Output of a DFT surrogate.

According to ML-r2SCAN+rVV10 with HSE06 band edges, cubic Nb₃Pt(110)/rhombohedral LaAlO₃(11-20) (remark: this method failed a lab check) has a barrier height ΦBn of 1.09 eV.

At the ML-r2SCAN+rVV10 with HSE06 band edges level, hexagonal Ru(10-10)/trigonal SnS₂(0001) (remark: this method failed a lab check) shows a barrier height ΦBn of 0.70 eV.